Predictions of a model fitted to DFT for materials that may not exist:

Calculations on Mg4Cd3Se7S (space group P21/c) with ML-r2SCAN yield an ωLO,max of 348 cm⁻¹.
With ML-r2SCAN, we obtain for Mg3Th2O7 (space group I4/mmm) a vib. free energy (50 K) of 60 meV atom⁻¹.
Calculations on a Sn-on-P antisite in ZnSnP2 (space group I-42d) with ML-r2SCAN with HSE06 band edges (remark: further charges may be stable) yield a donor ionization energy (+1/0) of 1.4 eV.
Calculations on MnV2Ge2 (space group R32) with ML-r2SCAN yield a Poisson's ratio ν of 0.20.